Q: What does ML-DFT-r2SCAN give for Ca2Ni3As2 (space group C2/m)?
A: The Fermi velocity v_F (rms) is 3.47 ×10⁵ m/s.

Q: What does ML-DFT-r2SCAN give for trigonal Fe3Al2Th3Ca2Si5 (space group P3m1)?
A: The electronic density of states at the Fermi level N(E_F) is 0.470 per eV per atom.